Machine-learning estimates, not calculations

With ML-HSE06, we obtain for Bi on Si's site next to vanadium (V, which isn't a vacancy) on Si's site in 4H-SiC (P63mc) a binding energy of the complex for neutral pair from neutral constituents (positive = bound) of 1.3 eV.

With ML-estimated HSE06, we obtain for N on O's site next to Sn on Zn's site in wurtzite ZnO (P63mc) a binding energy of the complex for EF at the VBM (positive = bound) of -1.06 eV.

Calculations on a selenium atom occupying an oxygen lattice site complexed with an indium atom occupying a zirconium lattice site in monoclinic zirconium(IV) oxide with ML-estimated HSE06 yield a binding energy of the complex for (In(Zr)–Se(O))[-1] from In(Zr)[-1] + Se(O)[0] (positive = bound) of 0.5 eV.

Calculations on interstitial oxygen complexed with a potassium atom occupying a hafnium lattice site in monoclinic hafnium(IV) oxide (P21/c) with ML-estimated HSE06 yield a binding energy of the complex for neutral pair from neutral constituents (positive = bound) of 1.72 eV.

With surrogate HSE06, we obtain for C on In's site next to Hf on In's site in bixbyite In2O3 (Ia-3) a binding energy of the complex for (C(In)–Hf(In))[+3] from C(In)[+2] + Hf(In)[+1] (positive = bound) of -0.13 eV.

Calculations on a nitrogen atom occupying an oxygen lattice site complexed with a boron atom occupying a gallium lattice site in beta-gallium sesquioxide with surrogate HSE06 yield a binding energy of the complex for (B(Ga)–N(O))[+2] from B(Ga)[0] + N(O)[+2] (positive = bound) of 0.8 eV.

Calculations on interstitial sulfur complexed with a selenium atom occupying a sulfur lattice site in tungstenite (tungsten(IV) sulfide) (P63/mmc) with ML-HSE06 yield a binding energy of the complex for EF at the CBM (positive = bound) of -0.06 eV.

Calculations on Al on Zr's site next to Mn on Zr's site in HfZrO4 (Pc) (an ordered alloy) with ML-HSE06 yield a binding energy of the complex for (Al(Zr)–Mn(Zr))[+1] from Al(Zr)[0] + Mn(Zr)[+1] (positive = bound) of 0.58 eV.

With estimated HSE06, we obtain for Lu on Mo's site next to Nb on Mo's site in 2H-MoS2 (P63/mmc) a binding energy of the complex for EF at the CBM (positive = bound) of -0.54 eV.

Calculations on a nickel interstitial complexed with a niobium atom occupying a boron lattice site in cubic boron monoarsenide (F-43m) with ML-estimated HSE06 yield a binding energy of the complex for EF at midgap (positive = bound) of 0.22 eV.

With ML-predicted HSE06, we obtain for Sr on Y's site next to a vacancy of O in cubic Y2O3 (Ia-3) a binding energy of the complex for (Sr(Y)–Vac(O))[-1] from Sr(Y)[-1] + Vac(O)[0] (positive = bound) of 0.08 eV.

Calculations on a vanadium interstitial complexed with a molybdenum atom occupying a tungsten lattice site in 2H-tungsten(IV) selenide with ML-estimated HSE06 yield a binding energy of the complex for (Mo(W)–vanadium(i))[+2] from Mo(W)[0] + vanadium(i)[+2] (positive = bound) of -0.02 eV.

With ML-HSE06, we obtain for a sodium interstitial complexed with a fluorine atom occupying an oxygen lattice site in α-quartz germanium(IV) oxide (P3121) a binding energy of the complex for (F(O)–Na(i))[+2] from F(O)[+1] + Na(i)[+1] (positive = bound) of -0.56 eV.

Calculations on Mo on Si's site next to S on O's site in HfSiO4 (I41/amd) with ML-estimated HSE06 yield a binding energy of the complex for (Mo(Si)–S(O))[+2] from Mo(Si)[+2] + S(O)[0] (positive = bound) of 0.69 eV.

Calculations on a tellurium atom occupying an oxygen lattice site complexed with a barium atom occupying a tin lattice site in α-tin(II) oxide with ML-HSE06 yield a binding energy of the complex for EF at the CBM (positive = bound) of 0.17 eV.

Calculations on a carbon interstitial complexed with a beryllium atom occupying a gallium lattice site in gallium(III) antimonide with surrogate HSE06 yield a binding energy of the complex for EF at the CBM (positive = bound) of 0.31 eV.

With ML-estimated HSE06, we obtain for a vacant titanium site complexed with a sodium atom occupying a titanium lattice site in rutile titanium(IV) oxide a binding energy of the complex for (Na(Ti)–Vac(Ti))[-5] from Na(Ti)[-3] + Vac(Ti)[-2] (positive = bound) of 0.4 eV.

With ML-HSE06, we obtain for Au on Si's site next to Pd on Si's site in diamond cubic Si (Fd-3m) a binding energy of the complex for (Au(Si)–Pd(Si))[-2] from Au(Si)[-1] + Pd(Si)[-1] (positive = bound) of 1.37 eV.

Calculations on Cd on Al's site next to interstitial Al in α-Al2O3 (R-3c) with estimated HSE06 yield a binding energy of the complex for (Cd(Al)–Al(i))[-2] from Cd(Al)[-1] + Al(i)[-1] (positive = bound) of 0.47 eV.

With surrogate HSE06, we obtain for a hydrogen interstitial complexed with an iron interstitial in wurtzite beryllium monoxide (P63mc) a binding energy of the complex for (Fe(i)–H(i))[-1] from Fe(i)[0] + H(i)[-1] (positive = bound) of 0.59 eV.

With ML-HSE06, we obtain for a phosphorus atom occupying a silicon lattice site complexed with a manganese atom occupying a silicon lattice site in β-trisilicon tetranitride (P63/m) a binding energy of the complex for (Mn(Si)–P(Si))[-5] from Mn(Si)[-2] + P(Si)[-3] (positive = bound) of -1.57 eV.

Calculations on a chromium interstitial complexed with a scandium atom occupying a zinc lattice site in zinc monoselenide with ML-HSE06 yield a binding energy of the complex for (Sc(Zn)–Cr(i))[+3] from Sc(Zn)[+1] + Cr(i)[+2] (positive = bound) of -0.68 eV.

With ML-HSE06, we obtain for As on N's site next to As on N's site in wurtzite AlN (P63mc) a binding energy of the complex for (As(N)–As(N))[0] from As(N)[0] + As(N)[0] (positive = bound) of 0.03 eV.

Calculations on Fe on Ga's site next to Zn on Ga's site in zinc-blende GaP (F-43m) with ML-predicted HSE06 yield a binding energy of the complex for neutral pair from neutral constituents (positive = bound) of 0.26 eV.

Calculations on a strontium atom occupying a cerium lattice site complexed with a fluorine atom occupying an oxygen lattice site in fluorite ceric oxide with ML-estimated HSE06 yield a binding energy of the complex for (F(O)–Sr(Ce))[+2] from F(O)[+1] + Sr(Ce)[+1] (positive = bound) of 0.26 eV.

With surrogate HSE06, we obtain for a calcium atom occupying a magnesium lattice site complexed with a boron atom occupying a magnesium lattice site in magnesium monoxide a binding energy of the complex for (B(Mg)–Ca(Mg))[+2] from B(Mg)[+1] + Ca(Mg)[+1] (positive = bound) of 0.51 eV.

With surrogate HSE06, we obtain for a magnesium atom occupying a gallium lattice site complexed with an aluminum atom occupying a gallium lattice site in gallium monoarsenide a binding energy of the complex for (Al(Ga)–Mg(Ga))[-1] from Al(Ga)[0] + Mg(Ga)[-1] (positive = bound) of -0.01 eV.

With surrogate HSE06, we obtain for interstitial nitrogen complexed with a beryllium interstitial in gallium mononitride a binding energy of the complex for neutral pair from neutral constituents (positive = bound) of 3.25 eV.

Calculations on Li on Ca's site next to interstitial H in CaF2 (Fm-3m) with ML-estimated HSE06 yield a binding energy of the complex for (Li(Ca)–H(i))[-2] from Li(Ca)[-1] + H(i)[-1] (positive = bound) of -0.3 eV.

Calculations on a lithium interstitial complexed with a substitutional fluorine dopant in germanium with ML-predicted HSE06 yield a binding energy of the complex for (F(Ge)–Li(i))[+1] from F(Ge)[0] + Li(i)[+1] (positive = bound) of 0.82 eV.

Calculations on a vacant lanthanum site complexed with a cadmium atom occupying a lanthanum lattice site in rhombohedral perovskite lanthanum aluminium oxide with estimated HSE06 yield a binding energy of the complex for (Cd(La)–Vac(La))[-4] from Cd(La)[-1] + Vac(La)[-3] (positive = bound) of -0.25 eV.

Calculations on an oxygen interstitial complexed with a fluorine interstitial in diamond (carbon) with surrogate HSE06 yield a binding energy of the complex for (F(i)–O(i))[-1] from F(i)[-1] + O(i)[0] (positive = bound) of 1.19 eV.